{"formula": "Ga4Sb3P", "sg": "P-43m", "case": "Ga migration by the interstitial mechanism, charge: 3, path: the easiest", "xc": "ML-r2SCAN+rVV10 on a learned potential's paths", "migration barrier [eV]": 0.66}
{"formula": "BaAgAs", "sg": "P-62m", "xc": "ML-HSE06", "estimated band gap [eV]": 0.23}